Machine-learning estimates, not calculations

Calculations on ZrS(001)/Li(111) with surrogate r²SCAN+rVV10 yield an ideal work of separation (W_sep) of 0.93 J m-2. With surrogate r²SCAN+rVV10, we obtain for P4/mmm NbIr(110) on Pm-3m ZrIr3(100) an ideal work of separation (W_sep) of 7.69 J m-2. Calculations on NbRh3(100)/NiSb(10-11) with surrogate r²SCAN+rVV10 yield an ideal work of separation (W_sep) of 3.56 J m-2. With surrogate r²SCAN+rVV10, we obtain for RuAl(111)/ZnSnAs2(110) (remark: this method failed a lab check: work of separation) an ideal work of separation (W_sep) of 3.38 J m-2. Calculations on MgTe2O5(110)/Cu2HgSiTe4(001) with surrogate r²SCAN+rVV10 yield an ideal work of separation (W_sep) of 0.43 J m-2. With surrogate r²SCAN+rVV10, we obtain for P63/mmc Ta2GaC(0001) on Pm-3m CsHgF3(100) (remark: this method failed a lab check: work of separation) an ideal work of separation (W_sep) of 4.18 J m-2. With surrogate r²SCAN+rVV10, we obtain for SrSe(100)/RuIn3(001) an ideal work of separation (W_sep) of 0.57 J m-2. With surrogate r²SCAN+rVV10, we obtain for NdBO3(100)/AlF3(0001) an ideal work of separation (W_sep) of 1.25 J m-2.